Estimated by a model fitted to DFT

Task: estimate the ML-predicted hybrid DFT (HSE06) result for Lu on Ga's site next to a vacancy of O in β-Ga2O3 (C2/m) (remark: shallow levels aren't counted).
Answer: (0/2+) defect level above the top of the valence band 2.87 eV

Q: What does surrogate hybrid DFT (HSE06) give for the (Fe_i–O_i) defect complex in baddeleyite-type hafnium oxide?
A: The E_b (Fe_i (q = +1) + O_i (q = -2) -> (Fe_i-O_i) (q = -1), isolated defects minus complex) is 0.88 eV.